| formula | symmetry | case | theory | enthalpy of dissolution of the solute from its elemental form [eV] |
|---|---|---|---|---|
| hexagonal Ru (elemental ruthenium) | P63/mmc, no. 194 | dilute solid solution of nickel | ML-r2SCAN meta-GGA | 0.51 |